Machine-learning estimates, not calculations

At the estimated DFT-HSE06 level, a defect pair of a substitutional C atom and a substitutional Sb atom in Ge (remark: shallow levels aren't counted) shows an acceptor level (0/−) above Ev of 0.67 eV.

According to ML-predicted DFT-HSE06, Ru on Ge's site next to interstitial Ni in zinc-blende SiGe [F-43m] (an ordered alloy) (remark: shallow levels aren't counted) has a double donor level (2+/+) above Ev of 0.27 eV.

At the ML-DFT-HSE06 level, a defect pair of an Al substitutional on Ce and a vacancy on the Ce sublattice in ceria (CeO2) (remark: shallow levels aren't counted) shows an acceptor level (0/−) above Ev of 1.11 eV.

At the estimated DFT-HSE06 level, a defect pair of a Na substitutional on Hf and a W substitutional on Hf in monoclinic HfO2 (remark: shallow levels aren't counted) shows a double acceptor level (−/2−) above Ev of 3.6 eV.

At the estimated DFT-HSE06 level, a defect pair of a Cl substitutional on O and a Cr interstitial in ZnO (remark: shallow levels aren't counted) shows a transition level (4+/3+) above Ev of 0.15 eV.

According to ML-DFT-HSE06, a defect pair of a Nb substitutional on Mo and a Re substitutional on Mo in molybdenite (MoS2) [#194] (remark: shallow levels aren't counted) has an acceptor level (0/−) above Ev of 1.42 eV.

According to ML-predicted DFT-HSE06, Ga on O's site next to In on Mg's site in MgO [Fm-3m] (remark: shallow levels aren't counted) has a transition level (4+/2+) above Ev of 1.93 eV.

According to estimated DFT-HSE06, a defect pair of a Mo substitutional on Ga and a Sc substitutional on Ga in GaN (remark: shallow levels aren't counted) has a donor level (+/0) above Ev of 2.49 eV.

According to ML-predicted DFT-HSE06, a defect pair of an Al substitutional on Ca and a Sn substitutional on Ca in cubic CaF2 (remark: shallow levels aren't counted) has a triple acceptor level (2−/3−) above Ev of 9.06 eV.

At the surrogate DFT-HSE06 level, a defect pair of a Mo substitutional on B and a Mo substitutional on B in hexagonal BN (remark: shallow levels aren't counted) shows a donor level (+/0) above Ev of 2.99 eV.

According to ML-predicted DFT-HSE06, a defect pair of a Te substitutional on N and an O interstitial in β-Si3N4 (remark: shallow levels aren't counted) has a triple donor level (3+/2+) above Ev of 0.14 eV.

At the ML-DFT-HSE06 level, a defect pair of a substitutional O atom and a substitutional Pt atom in diamond (C) (remark: shallow levels aren't counted) shows a donor level (+/0) above Ev of 1.44 eV.